For comparison, Na$_2$AlMgBr$_7$ has an ML-estimated index of refraction of 1.71.
Inset: RbCaIrO$_3$F; ML-estimated refractive index = 1.96.
H$_8$C$_2$SeCl$_6$ has an ML-estimated optical refractive index that is 1.6.
Quick answer: Cs2Ni2(SI4)3 has a room-temperature ML-estimated refractive index of 2.44.
Rb$_5$ZrSi$_3$Sb$_3$S$_{15}$ has an ML-estimated refractive index n of 2.03.